Machine-learning estimates, not calculations

[ML-r2SCAN meta-GGA] C in Fd-3m, Nb migration by the vacancy mechanism, diamond-cubic, on C's site, paired with a vacancy of C, charge 0: migration barrier = 7.85 eV
[ML-estimated r2SCAN meta-GGA] Al2O3 in R-3c, S migration by the interstitial mechanism, corundum, charge 0: migration barrier = 1.46 eV
[ML-predicted HSE06 hybrid DFT] TiO2 in I41/amd, Se migration by the vacancy mechanism, anatase, on O's site, paired with a vacancy of O, charge +2: migration barrier = 2.18 eV
[ML-predicted r2SCAN meta-GGA] yttrium oxide in Ia-3, no. 206, diffusion of interstitial sulfur, bixbyite, q = +2: migration barrier = 1.77 eV
[ML-predicted HSE06 hybrid DFT] SiC in F-43m, Bi migration by the vacancy mechanism, 3C, on Si's site, paired with a vacancy of Si, charge +1: migration barrier = 7.05 eV
[surrogate r2SCAN meta-GGA] gallium oxide in C2/m, no. 12, diffusion of interstitial silicon, β-phase, q = +2: migration barrier = 1.03 eV
[ML-r2SCAN meta-GGA] cobalt disilicide in Fm-3m, no. 225, diffusion of the O_Co-Va_Co complex, fluorite-type: migration barrier = 3.86 eV
[ML-predicted r2SCAN meta-GGA] tungsten in Im-3m, no. 229, diffusion of the Na_W-Va_W complex, bcc: migration barrier = 1.98 eV
[estimated r2SCAN meta-GGA] GeO2 in P3121, Te migration by the interstitial mechanism, α-quartz, charge 0: migration barrier = 0.83 eV
[estimated r2SCAN meta-GGA] hafnium oxide in Pca2_1, no. 29, diffusion of interstitial cobalt, polar orthorhombic, q = -1: migration barrier = 1.09 eV
[surrogate r2SCAN meta-GGA] hafnium silicate in I4_1/amd, no. 141, diffusion of interstitial arsenic, zircon-type, q = +5: migration barrier = 1.51 eV
[estimated r2SCAN meta-GGA] IGZO in P2/m, no. 10, diffusion of interstitial calcium, ordered crystalline, q = +2: migration barrier = 1.08 eV
[ML-predicted r2SCAN meta-GGA] Al in Fm-3m, Cu migration by the vacancy mechanism, fcc, on Al's site, paired with a vacancy of Al: migration barrier = 0.75 eV
[ML-r2SCAN meta-GGA] silica in P3_221, no. 154, diffusion of interstitial phosphorus, α-quartz, q = +5: migration barrier = 1.44 eV
[ML-HSE06 hybrid DFT] lithium tantalate in R3c, no. 161, diffusion of interstitial germanium, rhombohedral, q = +2: migration barrier = 1.57 eV
[ML-HSE06 hybrid DFT] indium oxide in Ia-3, no. 206, diffusion of interstitial carbon, bixbyite, q = -2: migration barrier = 2.17 eV